Machine-learning estimates, not calculations

When a Th(100)/NbAs2(001) stack is calculated with estimated r²SCAN+rVV10, the ideal work of separation is 3.32 J m-2.

When a NbSe3(10-1)/body-centered cubic W(100) stack is calculated with estimated r²SCAN+rVV10, the ideal work of separation is 2.47 J m-2.

We ran estimated r²SCAN+rVV10 on a CuAu(110)/HfSiO4(101) stack (remark: this method failed a lab check: work of separation) and found that its ideal work of separation is 1.21 J m-2.

We ran estimated r²SCAN+rVV10 on a VTc(110)/ScNiBi(110) stack (remark: this method failed a lab check: work of separation) and found that its ideal work of separation is 3.6 J m-2.

When a Ru2Si(100)/VB2(10-12) stack is calculated with estimated r²SCAN+rVV10, the ideal work of separation is 5.09 J m-2.

When P63/mmc Re(10-10) on I222 Ag2BaSnSe4(001) is calculated with estimated r²SCAN+rVV10 (remark: this method failed a lab check: work of separation), the ideal work of separation is 2.15 J m-2.

We ran estimated r²SCAN+rVV10 on a V(110)/Pb2ZrTiO6(100) [perovskite (110)] stack (remark: this method failed a lab check: work of separation) and found that its ideal work of separation is 3.25 J m-2.

We ran estimated r²SCAN+rVV10 on K(110) bonded to C(0001) (graphite type) (remark: this method failed its lab check) and found that its ideal work of separation is 0.49 J m-2.

We ran estimated r²SCAN+rVV10 on F-43m LiAlGe(110) on R-3m RbHoSe2(10-14) and found that its ideal work of separation is 0.71 J m-2.

We ran estimated r²SCAN+rVV10 on a HfRu(110)/CaCN2(01-12) stack (remark: this method failed a lab check: work of separation) and found that its ideal work of separation is 1.21 J m-2.

When a MnPt(101)/W5Si3(110) stack is calculated with estimated r²SCAN+rVV10, the ideal work of separation is 3.88 J m-2.

When TiN(001) bonded to SiO2(100) (rutile type) is calculated with estimated r²SCAN+rVV10 (remark: this method failed a lab check: a work of adhesion's change between two substrates), the ideal work of separation is 0.58 J m-2.

When a LaPb3(110)/ScAlO3(100) stack is calculated with estimated r²SCAN+rVV10 (remark: this method failed a lab check: work of separation), the ideal work of separation is 1.53 J m-2.

When Fm-3m ZrB12(100) on R-3 ZnSnF6(01-12) is calculated with estimated r²SCAN+rVV10 (remark: this method failed a lab check: work of separation), the ideal work of separation is 1.09 J m-2.

When a TbZn(100)/NaCl(100) stack is calculated with estimated r²SCAN+rVV10 (remark: this method failed a lab check: work of separation), the ideal work of separation is 0.49 J m-2.

When a TbAs(100)/Ti5Si4(001) stack is calculated with estimated r²SCAN+rVV10, the ideal work of separation is 1.91 J m-2.